Estimated by a model fitted to DFT

When a Ge atom occupying a Si lattice site next to a Fe atom occupying a Si lattice site (Ge_Si–Fe_Si) in 4H-SiC is calculated with surrogate HSE06 hybrid DFT, the E_bind ((Fe_Si–Ge_Si)¹⁻ formed from Fe_Si¹⁻ + Ge_Si⁰, energy cost of separating the pair) is -0.06 eV.